To the reader: each result here is what a machine-learned model estimates the named functional would give, not a calculation or measurement. Some random noise has been added.

Based on surrogate r2SCAN+rVV10, the work of adhesion (energy per area to part the interface into relaxed surfaces, leaving the impurity where the energy is lower) for Ru(0001) on Ga-ended 211 MAX-type Ti2GaC(0001) with S at 0.67 monolayer coverage where the two meet (remark: this method has passed no lab check, and failed one on pairs that react) is estimated at about 1.35 J/m².
In the surrogate r2SCAN description of Sn(100) bonded to rock salt-type ZrN(110) with an amount of H equivalent to 0.90 ML in between (remark: not checked against measurements), the relaxed work of separation (impurity left on the energetically preferred surface) is about 0.5 J/m².
Modelling the Cd(0001)/FeSi-type RhSi(001) boundary decorated with O at 11.0 atoms per nm² (remark: not checked against measurements) with surrogate r2SCAN, one finds that the interfacial work of separation is 0.6 J/m².
Density functional theory with surrogate r2SCAN+rVV10 puts the work of separation after relaxation for an overlayer of Cu(111) on LiNbO3(11-20) (lithium niobate structure) with 6.1e14 atoms/cm² of Si at the buried interface (remark: this method failed a lab check: a work of adhesion's change between two substrates) at 1.35 J/m2.
Note that the surrogate r2SCAN+rVV10 work of separation after relaxation for Ta(110) on Pd2Si(10-11) (Fe2P structure) with B at 11.7 atoms per nm² between them (remark: this method has passed no lab check, and failed one on pairs that react) is 2.93 J/m².
The surrogate r2SCAN+rVV10 functional places the work of separation (relaxed separated slabs minus the joined interface, per unit area, with the impurity on its preferred side) for Ta(110) in contact with MgO(110) (rock salt structure) across an interface containing Al impurities at 1.3e15 cm⁻² (remark: this method failed a lab check: a work of adhesion's change between two substrates) at about 2.15 J/m².
The surrogate r2SCAN+rVV10 work of separation for the Mo(110)/V-ended A15-type V3Si(001) interface with 3/4 ML of H (remark: this method has passed no lab check, and failed one on pairs that react) is about 3.50 J/m².
The surrogate r2SCAN result for the impurity-modified work of separation of a layer of Ti(0001) on a substrate of WC-ended W2C(110) (ζ-Fe2N structure) with 8.8 atoms of Al per square nanometre sandwiched between them (remark: not checked against measurements) is 4.3 J/m2.
Modelling the Os(0001)/monoclinic tungsten trioxide-type WO3(001) stack with 12.9 atoms of O per square nanometre between the layers (remark: not checked against measurements) with surrogate r2SCAN, one finds that the interfacial work of separation (both surfaces relaxed, impurity retained by the one that binds it more strongly) is 0.03 J/m2.
In the surrogate r2SCAN+rVV10 description of CuAu(101) in contact with MoB(112) (α-MoB structure) across an interface containing F at a coverage of 0.42 ML (remark: this method has passed no lab check, and failed one on pairs that react), the film-substrate work of separation (including relaxation, with the impurity remaining on the surface where it is more stable) is 0.9 J/m2.
For a system consisting of the Sb(0001)-on-C-ended W2C(110) (ζ-Fe2N structure) interface carrying 3.3 O atoms per square nanometre (remark: not checked against measurements), the surrogate r2SCAN interfacial work of separation is 0.6 J/m2.
